Machine-learning estimates, not calculations

{"formula": "silicon", "case": "Ag on Si's site next to interstitial Cr", "xc": "ML-predicted HSE06", "binding energy (positive if they attract) (Ag_Si(-2) + Cr_i(+1) → Ag_Si–Cr_i(-1)) [eV]": 1.64}
{"formula": "wurtzite AlN", "case": "Fe atom occupying an Al site paired with interstitial Fe", "xc": "ML-estimated HSE06", "pair binding energy at total charge -1 [eV]": 0.75}
{"formula": "3C-SiC", "sg": "F-43m", "case": "Cu at an interstitial site with Ag occupying one C site as its nearest neighbour", "xc": "estimated HSE06", "pair binding energy for a Fermi level at the conduction band's bottom [eV]": 2.11}
{"formula": "α-Al2O3", "sg": "R-3c", "case": "F on the O sublattice with Sn occupying one Al site as its nearest neighbour", "xc": "ML-HSE06", "binding energy, neutral complex from neutral partners [eV]": 3.73}
{"formula": "HfO2", "sg": "Pca21", "case": "strontium atom occupying a hafnium site beside sulfur on the oxygen site", "xc": "ML-HSE06", "reaction energy gain for S_O(-1) + Sr_Hf(-2) → S_O–Sr_Hf(-3) [eV]": 0.2}